β-AlxIn1−xGaO3 (x = 0.75)/β-Al1.25In0.25Ga0.5O3 heterostructure, (010) orientation, at the in-plane lattice constant of β-Ga2O3 by an ML model of a dielectric-dependent hybrid with spin–orbit coupling (remark: this method failed a lab check) -> conduction band lineup (β-Al1.25In0.25Ga0.5O3 measured from β-Al0.75In0.25GaO3) 0.23 eV
YxBi1−xInO3 (x = 0.5)/BaxSr1−xTiO3 (x = 0.5) heterostructure, (001) orientation, at the in-plane lattice constant of SrTiO3 by an ML model of a dielectric-dependent hybrid with spin–orbit coupling (remark: this method failed a lab check) -> conduction band lineup (Ba0.5Sr0.5TiO3 measured from Y0.5Bi0.5InO3) -1.54 eV
potassium tantalate/silver niobate heterostructure, (001) orientation, at the in-plane lattice constant of LaAl0.75Sc0.25O3 by an ML model of a dielectric-dependent hybrid with spin–orbit coupling (remark: this method failed a lab check) -> conduction band lineup (AgNbO3 measured from KTaO3) -0.61 eV
YxBi1−xScO3 (x = 0.5)/calcium stannate heterostructure, (001) orientation, at the in-plane lattice constant of SrTiO3 by an ML model of a dielectric-dependent hybrid with spin–orbit coupling (remark: this method failed a lab check) -> conduction band lineup (CaSnO3 measured from Y0.5Bi0.5ScO3) -0.86 eV
β-AlxIn1−xGaO3 (x = 0.5)/β-AlGaO3 heterostructure, (−201) orientation, at the in-plane lattice constant of β-AlGaO3 by an ML model of a dielectric-dependent hybrid with spin–orbit coupling (remark: this method failed a lab check) -> conduction band lineup (β-AlGaO3 measured from β-Al0.5In0.5GaO3) 0.91 eV
lead hafnate/SrxPb1−xHfO3 (x = 0.5) heterostructure, (001) orientation, at the in-plane lattice constant of Sr0.5Pb0.5Zr0.5Hf0.5O3 by an ML model of a dielectric-dependent hybrid with spin–orbit coupling (remark: this method failed a lab check) -> conduction band lineup (Sr0.5Pb0.5HfO3 measured from PbHfO3) 0.83 eV
β-Ga2O3/β-(InxGa1−x)2O3 (x = 0.25) heterostructure, (−201) orientation, at the in-plane lattice constant of β-In0.5Ga1.5O3 by an ML model of a dielectric-dependent hybrid with spin–orbit coupling (remark: this method failed a lab check) -> conduction band lineup (β-In0.5Ga1.5O3 measured from β-Ga2O3) 0.04 eV
lead titanate/LaAlxY1−xO3 (x = 0.75) heterostructure, (001) orientation, at the in-plane lattice constant of PbGeO3 by an ML model of a dielectric-dependent hybrid with spin–orbit coupling (remark: this method failed a lab check) -> conduction band lineup (LaAl0.75Y0.25O3 measured from PbTiO3) 2.73 eV
strontium hafnate/Ba0.5Pb0.5Sn0.5Ti0.5O3 heterostructure, (001) orientation, at the in-plane lattice constant of Ba0.5Pb0.5Sn0.5Ti0.5O3 by an ML model of a dielectric-dependent hybrid with spin–orbit coupling (remark: this method failed a lab check) -> conduction band lineup (Ba0.5Pb0.5Sn0.5Ti0.5O3 measured from SrHfO3) -1.60 eV
β-AlGaO3/β-(AlxIn1−x)2O3 (x = 0.75) heterostructure, (001) orientation, at the in-plane lattice constant of β-In0.25Ga1.75O3 by an ML model of a dielectric-dependent hybrid with spin–orbit coupling (remark: this method failed a lab check) -> conduction band lineup (β-Al1.5In0.5O3 measured from β-AlGaO3) 0.02 eV
K0.5Ag0.5Ta0.75Nb0.25O3/lanthanum indate heterostructure, (001) orientation, at the in-plane lattice constant of LaScO3 by an ML model of a dielectric-dependent hybrid with spin–orbit coupling (remark: this method failed a lab check) -> conduction band lineup (LaInO3 measured from K0.5Ag0.5Ta0.75Nb0.25O3) 1.53 eV
BaHf0.75Ti0.25O3/NaTa0.25Nb0.75O3 on KTa0.25Sb0.75O3(001) by an ML model of a dielectric-dependent hybrid with spin–orbit coupling (remark: this method failed a lab check) -> conduction band lineup (NaTa0.25Nb0.75O3 measured from BaHf0.75Ti0.25O3) -0.98 eV
yttrium indium oxide/KTaxNb1−xO3 (x = 0.75) heterostructure, (001) orientation, at the in-plane lattice constant of BaTiO3 by an ML model of a dielectric-dependent hybrid with spin–orbit coupling (remark: this method failed a lab check) -> conduction band lineup (KTa0.75Nb0.25O3 measured from YInO3) -1.51 eV
β-AlxIn1−xGaO3 (x = 0.75)/β-(AlxGa1−x)2O3 (x = 0.25) heterostructure, (010) orientation, at the in-plane lattice constant of β-Al1.25Ga0.75O3 by an ML model of a dielectric-dependent hybrid with spin–orbit coupling (remark: this method failed a lab check) -> conduction band lineup (β-Al0.5Ga1.5O3 measured from β-Al0.75In0.25GaO3) 0.03 eV
lead titanate/BaZrTe3 heterostructure, (001) orientation, at the in-plane lattice constant of NdScO3 by an ML model of a dielectric-dependent hybrid with spin–orbit coupling (remark: this method failed a lab check) -> conduction band lineup (BaZrTe3 measured from PbTiO3) 0.19 eV
β-AlGaO3/β-AlInxGa1−xO3 (x = 0.5) heterostructure, (001) orientation, at the in-plane lattice constant of β-Al1.25Ga0.75O3 by an ML model of a dielectric-dependent hybrid with spin–orbit coupling (remark: this method failed a lab check) -> conduction band lineup (β-AlIn0.5Ga0.5O3 measured from β-AlGaO3) -0.99 eV
β-Al0.5Ga1.5O3/β-Al1.25In0.5Ga0.25O3 on β-Al0.25In0.5Ga1.25O3(−201) by an ML model of a dielectric-dependent hybrid with spin–orbit coupling (remark: this method failed a lab check) -> conduction band lineup (β-Al1.25In0.5Ga0.25O3 measured from β-Al0.5Ga1.5O3) 0.43 eV
BiAl0.75Lu0.25O3/PbTiO3 on Ba0.5Pb0.5SnO3(001) by an ML model of a dielectric-dependent hybrid with spin–orbit coupling (remark: this method failed a lab check) -> conduction band lineup (PbTiO3 measured from BiAl0.75Lu0.25O3) -0.16 eV
KTaxNb1−xO3 (x = 0.25)/KxAg1−xTaO3 (x = 0.5) heterostructure, (001) orientation, at the in-plane lattice constant of La0.5Y0.5Ga0.25Sc0.75O3 by an ML model of a dielectric-dependent hybrid with spin–orbit coupling (remark: this method failed a lab check) -> conduction band lineup (K0.5Ag0.5TaO3 measured from KTa0.25Nb0.75O3) 0.67 eV
sodium antimonate/strontium hafnate heterostructure, (001) orientation, at the in-plane lattice constant of CaTiO3 by an ML model of a dielectric-dependent hybrid with spin–orbit coupling (remark: this method failed a lab check) -> conduction band lineup (SrHfO3 measured from NaSbO3) 3.05 eV
CaxPb1−xHfO3 (x = 0.5)/K0.5Ag0.5Ta0.5Sb0.5O3 heterostructure, (001) orientation, at the in-plane lattice constant of SrZr0.25Ti0.75O3 by an ML model of a dielectric-dependent hybrid with spin–orbit coupling (remark: this method failed a lab check) -> conduction band lineup (K0.5Ag0.5Ta0.5Sb0.5O3 measured from Ca0.5Pb0.5HfO3) -0.80 eV
BaZr0.25Ti0.75O3/KNbO3 on YInO3(001) by an ML model of a dielectric-dependent hybrid with spin–orbit coupling (remark: this method failed a lab check) -> conduction band lineup (KNbO3 measured from BaZr0.25Ti0.75O3) -0.47 eV
β-Ga2O3/β-Al1.25Ga0.75O3 on β-Ga2O3(001) by an ML model of a dielectric-dependent hybrid with spin–orbit coupling (remark: this method failed a lab check) -> conduction band lineup (β-Al1.25Ga0.75O3 measured from β-Ga2O3) 1.09 eV
Ba0.5Sr0.5HfO3/SrHfO3 on PbHfO3(001) by an ML model of a dielectric-dependent hybrid with spin–orbit coupling (remark: this method failed a lab check) -> conduction band lineup (SrHfO3 measured from Ba0.5Sr0.5HfO3) 0.35 eV
β-Al0.25In0.25Ga1.5O3/β-(AlxGa1−x)2O3 (x = 0.25) heterostructure, (010) orientation, at the in-plane lattice constant of β-Al0.75Ga1.25O3 by an ML model of a dielectric-dependent hybrid with spin–orbit coupling (remark: this method failed a lab check) -> conduction band lineup (β-Al0.5Ga1.5O3 measured from β-Al0.25In0.25Ga1.5O3) 0.56 eV
BaxPb1−xHfO3 (x = 0.5)/BaZrxTi1−xO3 (x = 0.25) heterostructure, (001) orientation, at the in-plane lattice constant of KNbO3 by an ML model of a dielectric-dependent hybrid with spin–orbit coupling (remark: this method failed a lab check) -> conduction band lineup (BaZr0.25Ti0.75O3 measured from Ba0.5Pb0.5HfO3) -0.95 eV
LaAl0.25Y0.75O3/PbTiO3 on PbZr0.25Sn0.75O3(001) by an ML model of a dielectric-dependent hybrid with spin–orbit coupling (remark: this method failed a lab check) -> conduction band lineup (PbTiO3 measured from LaAl0.25Y0.75O3) -3.26 eV
KTa0.25Nb0.75O3/PbTiO3 on KTaO3(001) by an ML model of a dielectric-dependent hybrid with spin–orbit coupling (remark: this method failed a lab check) -> conduction band lineup (PbTiO3 measured from KTa0.25Nb0.75O3) 0.39 eV
K0.5Na0.5TaO3/SrZrO3 on PbZr0.75Sn0.25O3(001) by an ML model of a dielectric-dependent hybrid with spin–orbit coupling (remark: this method failed a lab check) -> conduction band lineup (SrZrO3 measured from K0.5Na0.5TaO3) 1.76 eV
YGa0.75Lu0.25O3/NaNbO3 on GdScO3(001) by an ML model of a dielectric-dependent hybrid with spin–orbit coupling (remark: this method failed a lab check) -> conduction band lineup (NaNbO3 measured from YGa0.75Lu0.25O3) -2.78 eV
SrSnO3/LaScO3 on KTaO3(001) by an ML model of a dielectric-dependent hybrid with spin–orbit coupling (remark: this method failed a lab check) -> conduction band lineup (LaScO3 measured from SrSnO3) 2.46 eV
Ba0.5Sr0.5Hf0.5Sn0.5O3/lead zirconate heterostructure, (001) orientation, at the in-plane lattice constant of PbSnO3 by an ML model of a dielectric-dependent hybrid with spin–orbit coupling (remark: this method failed a lab check) -> conduction band lineup (PbZrO3 measured from Ba0.5Sr0.5Hf0.5Sn0.5O3) -1.90 eV